ML estimates for materials that may not exist

We ran ML-r2SCAN meta-GGA on tetragonal PtPd₉Sc₂ (No. 123) and found that its C_abs/V of a small sphere in water (400–700 nm) is 12.4 μm²/μm³.

We ran ML-r2SCAN meta-GGA on hexagonal Al₇Ir₅Ca₆ (No. 193) and found that its C_abs/V of a small sphere in water (400–700 nm) is 18.8 μm²/μm³.

When tetragonal PdAuRhHf (No. 119) is calculated with ML-r2SCAN meta-GGA, the C_abs/V of a small sphere in water (400–700 nm) is 10.7 μm²/μm³.

We ran ML-r2SCAN meta-GGA on trigonal ordered Ba₁.₅Sr₀.₅Mg₂CuRh₃ (No. 156) and found that its C_abs/V of a small sphere in water (400–700 nm) is 19.1 μm²/μm³.

We ran ML-r2SCAN meta-GGA on monoclinic GaZnBa (No. 12) and found that its C_abs/V of a small sphere in water (400–700 nm) is 15.9 μm²/μm³.

We ran ML-r2SCAN meta-GGA on monoclinic MnY₂Ge₂ (No. 12) and found that its C_abs/V of a small sphere in water (400–700 nm) is 13.1 μm²/μm³.

When monoclinic Ag₄GaZn₇V₂ (No. 8) is calculated with ML-r2SCAN meta-GGA, the C_abs/V of a small sphere in water (400–700 nm) is 11.7 μm²/μm³.

We ran ML-r2SCAN meta-GGA on Ba2ScTiO6 (Fm-3m) and found that its C_abs/V of a small sphere in water (400–700 nm) is 1.34 μm²/μm³.

When tetragonal SnInCu₂Sr (No. 107) is calculated with ML-r2SCAN meta-GGA, the C_abs/V of a small sphere in water (400–700 nm) is 22.9 μm²/μm³.

When monoclinic Mo₃AlN₅ (No. 12) is calculated with ML-r2SCAN meta-GGA, the C_abs/V of a small sphere in water (400–700 nm) is 9.2 μm²/μm³.

When orthorhombic W₂PtIrZn₂ (No. 62) is calculated with ML-r2SCAN meta-GGA, the C_abs/V of a small sphere in water (400–700 nm) is 10.1 μm²/μm³.

When cubic ZnSn₄Rh (No. 216) is calculated with ML-r2SCAN meta-GGA, the C_abs/V of a small sphere in water (400–700 nm) is 11.0 μm²/μm³.

When monoclinic CaTi₃Hf₂N₆ (No. 12) is calculated with ML-r2SCAN meta-GGA, the C_abs/V of a small sphere in water (400–700 nm) is 32.7 μm²/μm³.

When tetragonal Zn₃Sn₂Ge₆Ir₉Ru₄ (No. 123) is calculated with ML-r2SCAN meta-GGA, the C_abs/V of a small sphere in water (400–700 nm) is 12.5 μm²/μm³.

We ran ML-r2SCAN meta-GGA on Ga3CoCu3W (P4/mmm) and found that its C_abs/V of a small sphere in water (400–700 nm) is 13.4 μm²/μm³.

When cubic AuCuInY (No. 216) is calculated with ML-r2SCAN meta-GGA, the C_abs/V of a small sphere in water (400–700 nm) is 22.5 μm²/μm³.